magnesium cadmium phosphide (Mg₆CdP) [#187], (0001)-oriented surface / ML-RPBE / adsorption energy of OH by RPBE: -1.39 eV
calcium aluminum nitride (Ca₃Al₂N₄) [#15], point defect Li_Ca / ML-HSE (remark: further charges may be stable) / transition level above valence band (0/-1): 0.31 eV